Compound; Symmetry; System; Functional; Result
strontium pyroniobate (010)/ceria(111); -; -; ML-r2SCAN+rVV10 with HSE06 band edges; valence band offset of Sr2Nb2O7 with respect to CeO2 -0.65 eV
Ti2NbC; Cmmm, No. 65; (041) slab; ML-r2SCAN; WF 3.80 eV